ML-r2SCAN meta-GGA predicts that a (031)-oriented surface of orthorhombic TaNiAl in Amm2 has a vacuum work function of 4.37 eV.
ML-r2SCAN with HSE06 band edges gives CaSi on top of GaN(0001) (remark: this method failed a lab check) a Schottky barrier to the conduction band of 0.43 eV.
ML-r2SCAN with HSE06 band edges predicts that Pt3Si on top of 6H-SiC(000-1) (remark: this method failed a lab check) has a Schottky barrier to the conduction band of 0.87 eV.
ML-HSE06 with spin–orbit coupling gives the GaSb/In0.1875Al0.1875Ga0.625As interface on GaSb(001) (remark: this method failed a lab check) a CBO (In0.1875Al0.1875Ga0.625As relative to GaSb) of -0.59 eV.
ML-r2SCAN+rVV10 predicts that amorphous SnO2-In2O3-Al2O3 (molar ratio 69.3:16.3:14.4) (remark: a learned potential made the glass) has a ΔEf of -2.04 eV/atom.
ML-r2SCAN+D3 gives amorphous Te73Sb27 (remark: a learned potential made the glass) a formation energy E_f of 0.03 eV/atom.
ML-PBEsol with spin–orbit coupling predicts that cubic Hf3NbZn3Fe9 in Fm-3m has an electron-phonon resistivity at 300 K of 72 μΩ·cm.
ML-r2SCAN+rVV10 predicts that 2L-FeCl2 (remark: this method failed a lab check) has an interfacial work of separation of 0.207 J/m2.
ML-r2SCAN with HSE06's shift predicts that amorphous Si0.91Zr0.09O0.9N0.73 (remark: a learned potential made the glass; this method failed a lab check) has a predicted Tauc gap of 3.95 eV.
ML-r2SCAN meta-GGA predicts that monoclinic CaAg2Sn4Ge4 in C2/m has a formation energy per atom of -0.06 eV/atom.
ML-r2SCAN+rVV10 gives monoclinic In2SiS5 in P21/c a predicted VBM–CBM gap of 2.04 eV.
ML-r2SCAN meta-GGA predicts that orthorhombic Ta4Cu5 in Immm has a predicted VBM–CBM gap of 0.00 eV.
ML-r2SCAN+U+rVV10 predicts that K2Cd(SeO3)2 in R-3m has a predicted VBM–CBM gap of 4.31 eV.
ML-r2SCAN meta-GGA gives the dilute limit of Nb doping in cubic Zn (zinc) in Fm-3m a solution energy referenced to the solute's elemental chemical potential of 0.27 eV.
ML-r2SCAN meta-GGA gives largely disordered Zn3Ca on top of HfSiO4, with 7 interfacial O atoms per nm² (remark: a learned potential made the glass; this method failed a lab check) an effective work function of 3.98 eV.
ML-r2SCAN meta-GGA predicts that orthorhombic Y4Al5Tc6 in Cmc21 has a predicted VBM–CBM gap of 0.00 eV.
ML-r2SCAN meta-GGA predicts that NiAl on top of AlGaAs2(110) has an interfacial energy of 1.34 J/m2.
ML-r2SCAN meta-GGA predicts that Nb3Ti on top of HfO2 (remark: a learned potential made the glass) has an unrelaxed Wad of 3.40 J/m2.
ML-r2SCAN meta-GGA gives Pt2Sn3 on top of InAs(001) an interfacial energy of 0.74 J/m2.
ML-r2SCAN meta-GGA gives rhombohedral V3ON in R-3 a formation energy per atom of -1.39 eV/atom.
ML-HSE06 hybrid DFT predicts that a (11-2)-oriented surface of monoclinic NbCO5 in P21/c (from the bulk band edges) has an ionization energy of 9.62 eV.
ML-r2SCAN and HSE06 predicts that LiPbAlF6 in P4322 has a total (electronic + ionic) dielectric constant of 12.9.
ML-r2SCAN meta-GGA predicts that La3Ru on top of ZrO2 (remark: a learned potential made the glass; this method failed a lab check) has an effective work function of 3.57 eV.
ML-r2SCAN+rVV10 predicts that amorphous Te41Ge26Se23P10 (remark: a learned potential made the glass) has a ΔEf of 0.01 eV/atom.